Surrogate-model predictions

* P6/mmm NbAu2(10-10) on R-3m RbSmSe2(10-14): ML-predicted r2SCAN+rVV10 (remark: this method failed a lab check: work of separation) work of separation (WoS) 1.84 J/m²
* fcc Ni(110) with a cubic LuMg(111) overlayer: ML-predicted r2SCAN+rVV10 work of separation (WoS) 4.04 J/m²
* R-3m Ba3As2O8(01-12) on P4/nmm LaCuOS(102): ML-predicted r2SCAN+rVV10 work of separation (WoS) 1 J/m²
* orthorhombic Ir2Si(010) with a tetragonal Zr3Si(110) overlayer: ML-predicted r2SCAN+rVV10 work of separation (WoS) 4.98 J/m²
* F-43m ScAuSn(110) on Fd-3m MgAl2O4(110): ML-predicted r2SCAN+rVV10 work of separation (WoS) 1.25 J/m²
* hexagonal Nb2GaC(0001) with a pyrite-type PdSb2(111) overlayer: ML-predicted r2SCAN+rVV10 work of separation (WoS) 3.36 J/m²
* cubic PbS(111) with a tetragonal Ni2B(110) overlayer: ML-predicted r2SCAN+rVV10 (remark: this method failed a lab check: work of separation) work of separation (WoS) 2.17 J/m²
* fcc Pb(100) with a hexagonal Hf5Si3(10-10) overlayer: ML-predicted r2SCAN+rVV10 work of separation (WoS) 2.3 J/m²
* tetragonal Sr4P2O(001) with a cubic NaCl(100) overlayer: ML-predicted r2SCAN+rVV10 work of separation (WoS) 0.4 J/m²
* cubic MgAg(100) with an α2-Ti3Al(10-10) overlayer: ML-predicted r2SCAN+rVV10 work of separation (WoS) 2.68 J/m²
* cubic Ni3Ge(100) with a cubic LuPd(111) overlayer: ML-predicted r2SCAN+rVV10 work of separation (WoS) 3.85 J/m²
* CsCl-type NdCd(110) with an A15 Cr3Si(110) overlayer: ML-predicted r2SCAN+rVV10 work of separation (WoS) 3.42 J/m²
* Pb(111)/orthorhombic perovskite-type LaGaO3(100) interface: ML-predicted r2SCAN+rVV10 (remark: this method failed a lab check: a work of adhesion's change between two substrates) interfacial cleavage energy 0.59 J/m²
* cubic YSe(100) with a monoclinic MoO2(010) overlayer: ML-predicted r2SCAN+rVV10 work of separation (WoS) 1.94 J/m²
* I41/amd Sn(101) on Pm-3m LaSn3(100): ML-predicted r2SCAN+rVV10 work of separation (WoS) 1.34 J/m²
* P6/mmm YbSi2(11-21) on Fm-3m LiF(100): ML-predicted r2SCAN+rVV10 (remark: this method failed a lab check: work of separation) work of separation (WoS) 0.57 J/m²
* orthorhombic Ti3B4(001) with a TaN(10-11) [P-62m] overlayer: ML-predicted r2SCAN+rVV10 work of separation (WoS) 3.55 J/m²
* cubic Sr3SnO(100) with a cubic YMg(110) overlayer: ML-predicted r2SCAN+rVV10 work of separation (WoS) 1.43 J/m²
* D022 NbGa3(001) with a rhombohedral HgIn(01-12) overlayer: ML-predicted r2SCAN+rVV10 work of separation (WoS) 1.85 J/m²
* tetragonal HgCdTe2(112) [zincblende (110)] with a cubic InSb(110) overlayer: ML-predicted r2SCAN+rVV10 work of separation (WoS) 0.91 J/m²
* CoAl(110)/delafossite-type PdCoO2(01−12) interface: ML-predicted r2SCAN+rVV10 (remark: this method has passed no lab check, and failed one on pairs that react) interfacial cleavage energy 2.67 J/m²
* P-3m1 Nd2O2S(0001) on C2/m Al2O3(100): ML-predicted r2SCAN+rVV10 work of separation (WoS) 0.85 J/m²
* monoclinic XeF4(10-2) with a sulvanite-type Cu3TaTe4(110) overlayer: ML-predicted r2SCAN+rVV10 work of separation (WoS) 1.52 J/m²
* tetragonal SnO2(100) with a cubic ZrMo2(110) overlayer: ML-predicted r2SCAN+rVV10 (remark: this method failed a lab check: work of separation) work of separation (WoS) 4.3 J/m²
* cubic Nb3Ge(100) with a hexagonal WB2(0001) overlayer: ML-predicted r2SCAN+rVV10 work of separation (WoS) 4.87 J/m²
* tetragonal BaTiO3(100) with an orthorhombic SiSe2(110) overlayer: ML-predicted r2SCAN+rVV10 work of separation (WoS) 0.34 J/m²
* hexagonal TiB2(0001) with a tetragonal FePt(001) overlayer: ML-predicted r2SCAN+rVV10 work of separation (WoS) 6.04 J/m²
* R-3m PdCoO2(01-12) on Pmn21 AgCu2PS4(010): ML-predicted r2SCAN+rVV10 (remark: this method failed a lab check: work of separation) work of separation (WoS) 0.91 J/m²
* CrB-type NiB(110) with an orthorhombic BiTi8O7(010) overlayer: ML-predicted r2SCAN+rVV10 work of separation (WoS) 2.61 J/m²
* Pm-3m CoAl(110) on Pnma TiB(001): ML-predicted r2SCAN+rVV10 work of separation (WoS) 3.8 J/m²
* Fd-3m HfMo2(110) on P-1 HfZrO4(001) [baddeleyite (001)]: ML-predicted r2SCAN+rVV10 (remark: this method failed a lab check: work of separation) work of separation (WoS) 2.65 J/m²
* Cmcm TiSi2(010) on Fm-3m ScS(100): ML-predicted r2SCAN+rVV10 work of separation (WoS) 2.82 J/m²